Surrogate-model predictions

When B-terminated Ta2B(001) (CuAl2 structure) covered by Zn(0001) is calculated with ML-r2SCAN+rVV10 (remark: this method has passed no lab check, and failed one on pairs that react), the interface separation energy is 2.32 J/m2.

When OsB2(110) (ruthenium diboride structure) covered by Y(0001) is calculated with ML-r2SCAN+rVV10 (remark: this method has passed no lab check, and failed one on pairs that react), the interface separation energy is 4.14 J/m2.

We ran ML-r2SCAN+rVV10 on B-terminated ScB2(0001) (aluminium diboride structure) covered by Nb(110) (remark: this method has passed no lab check, and failed one on pairs that react) and found that its interface separation energy is 7.16 J/m2.

When hexagonal GaN(10-10) covered by AuCu3-type TmIn3(100) is calculated with ML-r2SCAN+rVV10 (remark: this method failed a lab check: work of separation), the work of separation per unit area is 1.95 J/m2.

We ran ML-r2SCAN+rVV10 on Cmcm CaAg(010) on P63mc AlN(10-10) (remark: this method failed a lab check: work of separation) and found that its work of separation per unit area is 1.66 J/m2.

When fcc Pb(100) covered by hexagonal C(0001) is calculated with ML-r2SCAN+rVV10, the work of separation per unit area is 0.36 J/m2.

When hexagonal WC(11-20) covered by tetragonal Ta5Si3(110) is calculated with ML-r2SCAN+rVV10, the work of separation per unit area is 4.78 J/m2.

We ran ML-r2SCAN+rVV10 on TiO2(100) (P42/mnm) covered by orthorhombic MgTe2O5(010) and found that its work of separation per unit area is 0.57 J/m2.

We ran ML-r2SCAN+rVV10 on orthorhombic BiF3(100) covered by hexagonal C(0001) (remark: this method failed a lab check: work of separation) and found that its work of separation per unit area is 0.29 J/m2.

We ran ML-r2SCAN+rVV10 on tetragonal Mn2Au(001) covered by kagome CoSn(10-10) and found that its work of separation per unit area is 3.16 J/m2.

When tetragonal TiGa3(112) covered by rhombohedral Pt2Te3(0001) is calculated with ML-r2SCAN+rVV10, the work of separation per unit area is 0.9 J/m2.

When trigonal Ta2C(0001) covered by cubic TbHg(100) is calculated with ML-r2SCAN+rVV10, the work of separation per unit area is 3.27 J/m2.

We ran ML-r2SCAN+rVV10 on C2/m TaSb2(10-1) on R-3m Ti5Al2C3(0001) and found that its work of separation per unit area is 2.77 J/m2.

When cubic K2Pt(111) covered by cubic HfW2(111) is calculated with ML-r2SCAN+rVV10 (remark: this method failed a lab check: work of separation), the work of separation per unit area is 2.24 J/m2.

When Cmcm Ta3N5(001) on P-3m1 Pr2O2S(0001) is calculated with ML-r2SCAN+rVV10, the work of separation per unit area is 1.68 J/m2.

We ran ML-r2SCAN+rVV10 on Y(0001) on B-ended VB2(0001) (aluminium diboride structure) (remark: this method has passed no lab check, and failed one on pairs that react) and found that its interface separation energy is 4.74 J/m2.

When C(001) (diamond structure) covered by Os(0001) is calculated with ML-r2SCAN+rVV10 (remark: this method failed its lab check), the interface separation energy is 5.03 J/m2.

We ran ML-r2SCAN+rVV10 on Fddd TiSi2(010) on P63/mmc Co(10-11) and found that its work of separation per unit area is 3.59 J/m2.

We ran ML-r2SCAN+rVV10 on Mo-terminated SrMoO3(001) (cubic perovskite structure) covered by NiAl(110) (remark: this method has passed no lab check, and failed one on pairs that react) and found that its interface separation energy is 1.87 J/m2.

We ran ML-r2SCAN+rVV10 on β-TeO3(11-20) covered by orthorhombic FeAl3Si2(100) (remark: this method failed a lab check: work of separation) and found that its work of separation per unit area is 5.26 J/m2.

When tetragonal LaOF(101) covered by hexagonal MnTe(0001) is calculated with ML-r2SCAN+rVV10, the work of separation per unit area is 0.51 J/m2.

When Sc2Si2O7(110) (thortveitite structure) covered by TiN(001) is calculated with ML-r2SCAN+rVV10 (remark: this method failed a lab check: a work of adhesion's change between two substrates), the interface separation energy is 0.94 J/m2.

When cubic YZn(100) covered by C40 NbGe2(0001) is calculated with ML-r2SCAN+rVV10, the work of separation per unit area is 2.97 J/m2.

When Fm-3m HgPo(100) on Fm-3m ScSe(100) is calculated with ML-r2SCAN+rVV10, the work of separation per unit area is 1.15 J/m2.